Calculated results with some random noise added

When diffusion of interstitial arsenic in corundum Al2O3 (charge state +5) is calculated with approximate r2SCAN meta-GGA (remark: r2SCAN's barrier changed by +0.56 eV from the smaller supercell to the larger, so it may not be converged in the cell's size), the migration barrier in all three dimensions is 4.13 eV.
When the zirconium–vacancy pair moving on the hafnium sublattice in monoclinic HfO2 (charge state -4) is calculated with approximate HSE06 hybrid DFT, the [0 0 1] migration barrier is 3.54 eV.
We ran approximate r2SCAN meta-GGA on diffusion of interstitial fluorine in bixbyite Sc2O3 (charge state -1) and found that its migration barrier in all three dimensions is 2.48 eV.
When diffusion of interstitial silicon in ordered ferroelectric Hf0.5Zr0.5O2 (charge state +4) is calculated with approximate HSE06 hybrid DFT, the [1 0 0] migration barrier is 2.45 eV.